ZnVO₃·H₂O (space group P2₁/m); ML-r2SCAN+rVV10; bulk modulus B 94 GPa